Crystal & Space group & Method & Result \\
\hline
PbCaCd2S4 & P2/m, No. 10 & ML-r²SCAN+rVV10 & hole effective mass m_h* 0.4 m0 \\
ScNa3Br6 & P-31c, No. 163 & ML-r²SCAN+rVV10 & hole effective mass m_h* 4 m0 \\
SnTiO3 & I4, No. 79 & ML-r2SCAN & hole effective mass m_h* 0.9 m0 \\
CsBiSnBr6 & C2/m & ML-r²SCAN+rVV10 & hole effective mass m_h* 4 m0 \\
K6Si2O7 & P21/c, No. 14 & ML-r2SCAN & hole effective mass m_h* 15 m0 \\
CuHf2Ca4Li3S10 & C2/m, No. 12 & ML-r2SCAN & hole effective mass m_h* 1.5 m0 \\
Mn3ScO6 & Cc, No. 9 & ML-r²SCAN+U & hole effective mass m_h* 5 m0 \\
TiCa3O5 & P4/nmm, No. 129 & ML-r2SCAN & hole effective mass m_h* 1.7 m0 \\
Au3La3As4 & I-43d, No. 220 & ML-r2SCAN & hole effective mass m_h* 1.2 m0 \\
C16H18BrNO4 & P21 & ML-r²SCAN+rVV10 & hole effective mass m_h* 11 m0 \\
SnHgCs2S4 & P2/c, No. 13 & ML-r²SCAN+rVV10 & hole effective mass m_h* 2.3 m0 \\
MnZnSi2O6 & C2/c, No. 15 & ML-r2SCAN & hole effective mass m_h* 15 m0 \\
RaPo & P63/mmc, No. 194 & ML-r2SCAN & hole effective mass m_h* 0.7 m0 \\
Li7CsH2IN3 & P21/c, No. 14 & ML-r²SCAN+rVV10 & hole effective mass m_h* 5 m0 \\
ZrAl2BaO6 & Pbcn, No. 60 & ML-r2SCAN & hole effective mass m_h* 4 m0 \\
Zr2K5F13 & C2/m, No. 12 & ML-r2SCAN & hole effective mass m_h* 30 m0 \\
Na2CrInB4S10 & C2 & ML-r2SCAN & hole effective mass m_h* 3.1 m0 \\
VLaBa3P2O12 & P-1, No. 2 & ML-r²SCAN+rVV10 & hole effective mass m_h* 10 m0 \\
MnGe3O8 & Immm & ML-r2SCAN & hole effective mass m_h* 1.5 m0 \\
Ra3Rh2WO9 & P63/mmc & ML-r2SCAN & hole effective mass m_h* 4 m0 \\
CaHg2Se2S & Cmc21 & ML-r²SCAN+rVV10 & hole effective mass m_h* 1.4 m0 \\
RbTeF6 & R-3m, No. 166 & ML-r2SCAN & hole effective mass m_h* 11 m0 \\
Lu4B10Te2H13ClO5 & Cm, No. 8 & ML-r²SCAN+rVV10 & hole effective mass m_h* 1.2 m0 \\
Mn2CaF6 & P42/mnm, No. 136 & ML-r²SCAN+U & hole effective mass m_h* 8 m0 \\
Re3Tl2Ba2S9 & C2/c, No. 15 & ML-r²SCAN+rVV10, averaged at 300 K & avg. m_h* 2.3 m0 \\
Y2SeS2 & I4cm, No. 108 & ML-r²SCAN+rVV10 & hole effective mass m_h* 0.8 m0 \\
C3H7CdNO6 & P21/c, No. 14 & ML-r²SCAN+rVV10 & hole effective mass m_h* 6 m0 \\
BeP2 & C2/c & ML-r²SCAN+rVV10 & hole effective mass m_h* 0.4 m0 \\
PbCsSb & P3m1, No. 156 & ML-r2SCAN & hole effective mass m_h* 0.3 m0 \\
C6H11Cl5OZr & P-1, No. 2 & ML-r²SCAN+rVV10 & hole effective mass m_h* 9 m0 \\
C3BiH9 & P-1, No. 2 & ML-r²SCAN+rVV10 & hole effective mass m_h* 2.3 m0 \\
Hg2Sb2S6 & R-3, No. 148 & ML-r²SCAN+rVV10 & hole effective mass m_h* 0.8 m0 \\